README: all listed values are machine-learned estimates of what the stated method would give and should not be cited as calculations or measurements. Some random noise has been added.

Q: What is the ML-predicted r²SCAN relaxed separation work (lower of the values for leaving the impurity on the film or on the substrate) for the Ca(001)/β-gallia-structured Ga2O3(100) boundary decorated with H at 10.2 atoms per nm² (remark: not checked against measurements)? A: about 1.0 J m-2.
Using ML-predicted r²SCAN+rVV10, we find that the work of separation after relaxation for Ba(110) bonded to B-terminated VB2(0001) with H at 10.0 atoms per nm² in between (remark: this method has passed no lab check, and failed one on pairs that react) is 1.83 J m-2.
With ML-predicted r²SCAN, the minimum segregation energy (interface minus semiconductor interior, at the most favourable site) for an interstitial Al atom at the boundary between Si(100) and a film of Ni3Sn4 (relaxed from COD 2106093) (remark: an idealized interface) is -1.8 eV.
Based on ML-predicted r²SCAN, the relaxed film-substrate work of separation for the Cu(111)-on-MoB2(10-14) interface carrying 3/4 ML of S (remark: not checked against measurements) is estimated at about 0.6 J m-2.
For the Au(111)/AlF3(01-12) stack with 10.4 atoms of B per square nanometre between the layers (remark: not checked against measurements), the work of separation after relaxation at the ML-predicted r²SCAN level of theory is about 0.31 J m-2.
For the Mo/SiGe(100) interface with substitutional N on the Si site (remark: an idealized interface), we find the ML-predicted r²SCAN segregation energy (minimum dopant energy over interface sites minus its energy within the semiconductor) to be about -3.37 eV.
ML-predicted r²SCAN interface segregation energy (referenced to the dopant inside the semiconductor, negative if the best interface site attracts it) for Cr (bcc) on Si(100) with the Bi-on-Si substitution at the interface (remark: an idealized interface): -0.35 eV.
